Estimates, from a fitted model

Columns: ML-estimated band gap energy [eV]; ML-estimated bulk modulus [GPa]; ML-estimated atomic volume [Å³/atom]; ML-estimated energy of formation [eV atom⁻¹]
CrNi7O8 | 3.37, 194, 9.34, -1.40
Ag₂Te₂Zn | 1.04, 46.1, 25.0, -0.28
As₄Cr₃S₁₀ | 1.27, 25.8, 20.2, -0.48
Ga₂FeS₃.₆Se₀.₄ | 1.80, 49.6, 20.6, -0.83
Be2AlAgO3F2 | 4.57, 112, 10.36, -2.87
Ag₂ZnGeS₄ | 2.54, 62, 21.4, -0.49
Cs₀.₇Li₀.₃MgVO₄ | 3.49, 49.9, 15.35, -2.66
MnFeIn₃S₇ | 1.34, 60, 21.8, -0.76
Zn₀.₃₄Mg₀.₆₆O | 5.43, 158, 9.58, -2.67
Sr₃Cu₂(ClO₂)₂ (I4/mmm) | 1.45, 77, 16.03, -2.26
Tm2Se0.1S0.9O2 | 4.25, 127, 15.91, -3.63
Cd₃Bi₂S₂Br₈ (C2/m) | 2.63, 25.4, 28.6, -0.83
EuGeSe₂ | 1.36, 42.6, 26.5, -1.29
Sr5Au3O9F | 2.29, 99, 15.25, -2.09
Ba₃Y₂Hg₃Ru₂O₁₃ | 1.38, 103, 15.05, -2.23
AgZn₄Ga₅Te₁₂ | 1.34, 38.5, 29.4, -0.48
Lu₃BO₆ | 5.84, 165, 12.35, -3.63
AsTi0.24P2.76O9 | 3.15, 34.0, 13.23, -2.17
CsBeI₀.₇Br₂.₃ | 5.60, 11.5, 35.2, -1.56
Rb₄TlSb₅Ir₂O₁₅ | 1.84, 58, 17.58, -1.52
TiCu₈S₆ | 1.26, 82, 16.03, -0.50
LaMgSO | 2.35, 90, 17.73, -2.67
CdGaPSe | 2.00, 70, 23.8, -0.60
ZnPdPt2O6 | 1.60, 206, 11.19, -0.89